Estimated by a model fitted to DFT

At the estimated HSE06 level, one Cl atom in an interstitial position with B substituting for Ga as its nearest neighbour in wurtzite GaN shows a binding energy (positive if they attract) (B_Ga(0) + Cl_i(-1) → B_Ga–Cl_i(-1)) of 1.03 eV. At the ML-HSE06 level, Zr on the Si sublattice with one H atom in an interstitial position as its nearest neighbour in β-Si3N4 shows a binding energy of the pair in charge state -2 of 0.25 eV. At the surrogate HSE06 level, Lu on Hf's site next to interstitial K in monoclinic HfO2 shows a binding energy at E_F = mid-gap of 0.35 eV. According to ML-HSE06, potassium at an indium site paired with magnesium in place of one indium atom in zinc-blende InP has a binding energy of the complex formed via K_In(-2) + Mg_In(-1) → K_In–Mg_In(-3) of -0.5 eV. At the ML-estimated HSE06 level, the V_C-Mn_i pair in 3C-SiC (F-43m) shows a fixed-charge binding energy for v_C(+1) + Mn_i(0) → v_C–Mn_i(+1) of 2.79 eV. According to ML-HSE06, the nearest-neighbour pair of a single O atom replacing F and a single Cu atom replacing Ca in cubic CaF2 has a charge-neutral pair binding energy of 1.13 eV. According to ML-HSE06, Nb on Ce's site next to interstitial Ni in cubic CeO2 has a charge-conserving binding energy for Nb_Ce(0) + Ni_i(0) → Nb_Ce–Ni_i(0) of 0.77 eV. According to estimated HSE06, Cu on Zn's site next to Ge on Zn's site in B4 ZnO has a binding energy (positive if they attract) (Fermi level at mid-gap) of 0.2 eV. According to ML-estimated HSE06, the nearest-neighbour pair of the Zr-on-Si substitution and Y at a site normally held by Si in α-quartz SiO2 (P3221) has a binding energy with the Fermi level at mid-gap of -0.08 eV. According to ML-estimated HSE06, a nearest-neighbor pair of interstitial O and Mg replacing an Al atom in wurtzite AlN has a pair binding energy at total charge +1 of 0.96 eV. According to ML-HSE06, As substituting for O in the first coordination shell of a single Lu atom replacing Ge in rutile GeO2 (P42/mnm) has a defect-pair binding energy for As_O(+1) + Lu_Ge(-1) → As_O–Lu_Ge(0) of 0.65 eV. At the surrogate HSE06 level, a vacancy left by a missing O atom directly beside the Ta_Ga substitutional defect in β-Ga2O3 shows an energy gain upon Ta_Ga(+1) + v_O(0) → Ta_Ga–v_O(+1) of -0.02 eV.